Learned estimates of DFT results for known or invented materials:

With ML-r2SCAN, we obtain for V2AuSi (space group R-3m) an optical reflectivity R at 633 nm of 53 %.

With ML-r2SCAN+rVV10, we obtain for Cr10Pr4O3 (space group I4/mmm) an optical reflectivity R at 633 nm of 48 %.

With ML-r2SCAN, we obtain for Hf2Fe3PdP4 (space group P-4m2) an optical reflectivity R at 633 nm of 50 %.

With ML-r2SCAN, we obtain for Sm2PdSe (space group Cmcm) an optical reflectivity R at 633 nm of 41 %.

Calculations on NiRh4ZrSi2 (space group P4/mmm) with ML-r2SCAN yield an optical reflectivity R at 633 nm of 54 %.

Calculations on Mg2AgGa2 (space group P4/mbm) with ML-r2SCAN yield an optical reflectivity R at 633 nm of 66 %.

Calculations on ZrMg2Al4 (space group P2_1/m) with ML-r2SCAN yield an optical reflectivity R at 633 nm of 61 %.

Calculations on Hf2PtAu2Al3 (space group P-4m2) with ML-r2SCAN yield an optical reflectivity R at 633 nm of 51 %.

With ML-r2SCAN, we obtain for HfSc6V2AgIr6 (space group P4/mmm) an optical reflectivity R at 633 nm of 56 %.

With ML-r2SCAN, we obtain for Sc4NiRh2In (space group R-3m) an optical reflectivity R at 633 nm of 37 %.

Calculations on Ba8Au2InN (space group Cmmm) with ML-r2SCAN yield an optical reflectivity R at 633 nm of 51 %.

Calculations on CuSn16Pd3Pt4 (space group P-43m) with ML-r2SCAN yield an optical reflectivity R at 633 nm of 63 %.

Calculations on Ta2Mn3NbAu3S12 (space group P4/mmm) with ML-r2SCAN+rVV10 yield an optical reflectivity R at 633 nm of 34 %.

With ML-r2SCAN, we obtain for V3N2 (space group I4/mmm) an optical reflectivity R at 633 nm of 60 %.

Calculations on RbCa2Sc3Tl2Bi5 (space group Cm) with ML-r2SCAN+rVV10 yield an optical reflectivity R at 633 nm of 44 %.

With ML-r2SCAN, we obtain for CaTi2Al2 (space group Cmmm) an optical reflectivity R at 633 nm of 54 %.

With ML-r2SCAN, we obtain for Ca3Sc6In4Ni2Sn21 (space group Cmmm) an optical reflectivity R at 633 nm of 64 %.

Calculations on AgPt5 (space group P6/mmm) with ML-r2SCAN yield an optical reflectivity R at 633 nm of 74 %.

Calculations on HfTi3Rh12 (space group P4/mmm) with ML-r2SCAN yield an optical reflectivity R at 633 nm of 64 %.

Calculations on Co6NbGe (space group Pm-3) with ML-r2SCAN yield an optical reflectivity R at 633 nm of 61 %.

Calculations on Zr3Ta3AlC6 (space group Pmm2) with ML-r2SCAN yield an optical reflectivity R at 633 nm of 48 %.

Calculations on NbNiCoZn (space group F-43m) with ML-r2SCAN yield an optical reflectivity R at 633 nm of 56 %.

With ML-r2SCAN, we obtain for SrPt2Al5 (space group Immm) an optical reflectivity R at 633 nm of 57 %.

With ML-r2SCAN, we obtain for Ti6Ni2S (space group P2/c) an optical reflectivity R at 633 nm of 54 %.

With ML-r2SCAN, we obtain for BeIn4Sn3 (space group P4/mmm) an optical reflectivity R at 633 nm of 87 %.

With ML-r2SCAN, we obtain for Au2ScSn2 (space group Cmc21) an optical reflectivity R at 633 nm of 60 %.

With ML-r2SCAN+rVV10, we obtain for Ba2La12Si2Sb5Te6 (space group C2/m) an optical reflectivity R at 633 nm of 30 %.

With ML-r2SCAN, we obtain for SrCu3In6 (space group Pmmn) an optical reflectivity R at 633 nm of 73 %.

Calculations on Mo2Ni5Ir2 (space group P-1) with ML-r2SCAN yield an optical reflectivity R at 633 nm of 66 %.

Calculations on BaPdGeSi2 (space group I4mm) with ML-r2SCAN yield an optical reflectivity R at 633 nm of 48 %.

With ML-r2SCAN, we obtain for LaNiGe3 (space group P63/mmc) an optical reflectivity R at 633 nm of 57 %.

Calculations on Co5ZnGa2 (space group P4/mmm) with ML-r2SCAN yield an optical reflectivity R at 633 nm of 60 %.